Properties predicted by machine learning for possibly hypothetical materials (not first-principles results)

## monoclinic Sr3CdIrO6 (C2/c)
ML-PBEsol+U results
remark: without LO-TO splitting
highest-frequency Γ mode without LO–TO splitting: 610 cm⁻¹

## NbO(PO4) (C2/m), Nb migration by the vacancy mechanism, charge: 3, path: the easiest
ML-r2SCAN on a learned potential's paths results
migration barrier: 2.4 eV

## tetragonal Sn5In2Ga (I4/mcm), (101) surface
ML-r²SCAN results
electron work function: 4.1 eV

## cubic KRaLaWO6 (F-43m)
ML-r2SCANh results
formation energy from the elements: -2.9 eV per atom

## GdScCCl2 (P3m1)
ML-HSE06 results
predicted energy gap: 1.4 eV

## rhombohedral Ca9MgIn2Ni4Ag8 (R-3)
ML-r²SCAN results
bulk elastic modulus: 50 GPa

## amorphous gallium tin silicon oxide (Sn/(Ga+Sn+Si) = 0.35, Si/(Ga+Sn+Si) = 0.22)
ML-r²SCAN results
remark: a learned potential made the glass
ε_s: 11

## Ca0.5Sr0.5SnO3–LaGaO3 heterointerface grown on Ba0.5Ca0.5Zr0.25Hf0.75O3(001)
an ML model of a dielectric-dependent hybrid + spin-orbit coupling results
remark: this method failed a lab check
valence band discontinuity ΔE_v (positive if higher in Sr0.5Ca0.5SnO3): -0.7 eV

## triclinic Mg6Ti2NiO9 (P-1)
ML-r²SCAN results
electronic dielectric permittivity ε_el (r2SCAN meta-GGA): 4.9

## monoclinic Ca2Nb2O7 (C2/m)
ML-r²SCAN results
remark: without LO-TO splitting
highest-frequency Γ mode without LO–TO splitting: 894 cm⁻¹

## amorphous Se82Sc18 oxide
ML-r²SCAN results
remark: a learned potential made the glass
energy of formation (E_form): -1.8 eV per atom

## GeSe monolayer in contact with Cu(110)
ML-r2SCAN+rVV10 results
W_ad (unrelaxed): 1.8 J m⁻²